Within ML-r2SCAN+rVV10, KNaSeN2 (R-3m, #166) is found to have a density of states effective mass for electrons of 2.01 m₀.
Within ML-DFT-r2SCAN, CaSr2Se3 (P-3m1) is found to have a density of states effective mass for electrons of 1.05 m₀.
Within ML-r2SCAN+U, HfSn3(VO4)6 (R3, #146) is found to have a density of states effective mass for electrons of 8.0 m₀.
Within ML-DFT-r2SCAN, Na2MgB6O11 (C2/c, #15) is found to have a density of states effective mass for electrons of 0.58 m₀.
Within ML-r2SCAN+rVV10, Sr4As2Se (Fd-3m, #227) is found to have a density of states effective mass for electrons of 0.32 m₀.
CaAgPaS4 (Imma, #74) was studied in ML-r2SCAN+rVV10, where its density of states effective mass for electrons equals 8.9 m₀.
Sr4SbAsBr2 (P2/m, #10) was studied in ML-r2SCAN+rVV10, where its density of states effective mass for electrons equals 0.70 m₀.
CaHg2ZnTe4 (I-42m, #121) was studied in ML-r2SCAN+rVV10, where its density of states effective mass for electrons equals 0.105 m₀.
CuHgGeF6 (C2/c, #15) was studied in ML-r2SCAN+U+rVV10, where its density of states effective mass for electrons equals 17.5 m₀.
Within ML-r2SCAN+rVV10, C10H10Cl2N2OGd (P-1, #2) is found to have a density of states effective mass for electrons of 10.4 m₀.
KGa3As2Te2 (P-4m2, #115) was studied in ML-DFT-r2SCAN, where its density of states effective mass for electrons equals 0.166 m₀.
KHfO(PO4) (C2/c) was studied in ML-DFT-r2SCAN, where its density of states effective mass for electrons equals 1.53 m₀.
Within ML-DFT-r2SCAN, Cs3Pb2MgF9 (P-3m1, #164) is found to have a density of states effective mass for electrons of 1.78 m₀.
dipotassium peroxide (K2O2) (R3m, #160) was studied in ML-DFT-r2SCAN, where its density of states effective mass for electrons equals 1.24 m₀.
Within ML-r2SCAN+U, LaTcBr5 (P21/m, #11) is found to have a density of states effective mass for electrons of 8.1 m₀.
Within ML-r2SCAN+rVV10, PdGeSeS2 (C2/m) is found to have a density of states effective mass for electrons of 0.92 m₀.
Within ML-r2SCAN+rVV10, Ba8P5F (I-4, #82) is found to have a density of states effective mass for electrons of 0.70 m₀.
Within ML-DFT-r2SCAN, gallium orthoborate (GaBO3) (C2/m, #12) is found to have a density of states effective mass for electrons of 0.43 m₀.
C13H16Ge5 (P21, #4) was studied in ML-r2SCAN+rVV10, where its density of states effective mass for electrons equals 3.3 m₀.
Sr6PuMn2N4O4 (P-1, #2) was studied in ML-DFT-r2SCAN, where its density of states effective mass for electrons equals 7.5 m₀.
Within ML-DFT-r2SCAN, ZnBe5Te6 (P3m1, #156) is found to have a density of states effective mass for electrons of 0.91 m₀.
Mg3Ga3Te4Se2 (Cc, #9) was studied in ML-r2SCAN+rVV10, where its density of states effective mass for electrons equals 0.57 m₀.
YMgBiS4 (Imma, #74) was studied in ML-DFT-r2SCAN, where its density of states effective mass for electrons equals 0.67 m₀.
Within ML-r2SCAN+rVV10, Ba2IHF2 (P4mm, #99) is found to have a density of states effective mass for electrons of 0.70 m₀.